Machine-learned estimates follow: all values approximate what the named method would give, and none is a calculation or measurement. Some random noise has been added.

For the defect in germanium made by adding interstitial Mo to a dopant-vacancy complex of composition Se3V, surrogate HSE06 gives the interstitial binding energy (relative to the existing neutral cluster and a distant neutral interstitial, positive if bound) as 1.8 eV.
In surrogate HSE06, the binding energy (separated minus paired, all defects neutral) associated with one Nb atom in place of a host Ge atom with a single vanadium atom replacing Si as its nearest neighbour in SiGe (F-43m) is 1.3 eV.
System: the first-neighbour pair formed by Cu at a site normally held by Ge and the Pd-on-Ge substitution in Ge (Fd-3m); functional: surrogate HSE06; pair binding energy (neutral charge states, negative if unbound): 0.68 eV.
The defect binding energy (pair and separate parts all uncharged, positive means bound) that surrogate HSE06 assigns to P substituting for Ge immediately neighbouring one Pt atom in place of a host Si atom in SiGe, ordered as zinc blende (the real alloy is random) is 1.68 eV.
For the 1NN complex of Ca at a site normally held by Si with a single O interstitial in SiGe, ordered as zinc blende (the real alloy is random) (remark: all defects neutral), the binding energy at the surrogate HSE06 level of theory is about 1.76 eV.
The surrogate HSE06 result for the interstitial trapping energy of the Pt interstitial bound to a complex of one vacancy and three Mg on adjoining lattice sites in germanium (remark: all defects neutral) is 2.4 eV.
According to surrogate HSE06, the pair binding energy (energy of the isolated neutral defects minus that of the neutral pair) for the first-neighbour pair formed by substitutional Ru on the Ge site and the La_Ge substitutional defect in SiGe (F-43m) equals about 0.9 eV.
Using surrogate HSE06, we find that the total vacancy-dopant binding energy for a vacancy with four P on neighbouring lattice sites in Ge (Fd-3m) (remark: all defects neutral) is about 5.4 eV.
Evaluating the binding energy (energy released when two neutral defects form a neutral pair) for the nearest-neighbour pair of a single Fe interstitial and an extra H atom between lattice sites in SiGe with surrogate HSE06 gives 1.85 eV.
Method: surrogate HSE06; property: interstitial detachment energy (cost of moving the added interstitial far from the cluster, all species neutral); structure: a single B4V defect in Si with interstitial W attached; value: 3.6 eV.
Question: For a complex of one vacancy and four Ga on adjoining lattice sites in silicon after capturing interstitial W, what is the interstitial trapping energy (energy before capture minus energy after, neutral charge states throughout) in surrogate HSE06? Answer: about 2.3 eV.
For reference, the surrogate HSE06 neutral complex binding energy for one Pd atom in place of a host Si atom immediately neighbouring the Ti-on-Si substitution in Si is about 1.2 eV.
For a vacancy left by a missing Ge atom in Ge after capturing an interstitial Ru atom (remark: all defects neutral), we find the surrogate HSE06 binding energy to be about 3.21 eV.
If surrogate HSE06 is used for the nearest-neighbour pair of a single vanadium interstitial and Zr on a host lattice site in Si (Fd-3m), the resulting neutral-pair binding energy is 1.7 eV.
Modelling the first-neighbour pair formed by one Al atom in place of a host Ge atom and a single Al interstitial in SiGe, ordered as zinc blende (the real alloy is random) (remark: all defects neutral) with surrogate HSE06, one finds that the pairwise binding energy is 1.6 eV.
Property: attachment energy (one extra neutral interstitial joining a neutral cluster, positive if bound); system: the O_i defect held at the vacancy-dopant cluster C2V in Ge; surrogate HSE06 value: 2.23 eV.
